Estimates for ideal, clean interfaces

{"formula": "monoclinic TiS₃(101) covered by orthorhombic Pt₂Ge₃(201)", "xc": "ML-estimated r2SCAN+rVV10", "remark": "this method failed a lab check: work of separation", "ideal work of separation (W_sep) [J/m2]": 0.8}
{"formula": "rhombohedral Mo₃Te₄(101̄1) covered by cubic Cu(100)", "xc": "ML-estimated r2SCAN+rVV10", "ideal work of separation (W_sep) [J/m2]": 1.6}
{"formula": "cubic AlAs(110) covered by cubic Co₂MnSi(110)", "xc": "ML-estimated r2SCAN+rVV10", "remark": "this method failed a lab check: work of separation", "ideal work of separation (W_sep) [J/m2]": 2.3}
{"formula": "tetragonal LaOCl(001) covered by cubic ZnSe(110)", "xc": "ML-estimated r2SCAN+rVV10", "ideal work of separation (W_sep) [J/m2]": 0.2}